Surrogate-model predictions

the iron monostannide (0001)/tantalum (110) interface was studied in ML-estimated r2SCAN+rVV10, where its work of separation (WoS) equals 4.47 J/m2.
Within ML-estimated r2SCAN+rVV10, the body-centered cubic tungsten (110)/lanthanum oxytelluride (102) interface (remark: this method failed a lab check: work of separation) is found to have a work of separation (WoS) of 1.18 J/m2.
the ruthenium diarsenide (101)/niobium iron antimonide (110) interface was studied in ML-estimated r2SCAN+rVV10, where its work of separation (WoS) equals 2.76 J/m2.
the MgAl$_2$Se$_4$ (0001)/yttrium oxyfluoride (01-12) interface was studied in ML-estimated r2SCAN+rVV10, where its work of separation (WoS) equals 0.4 J/m2.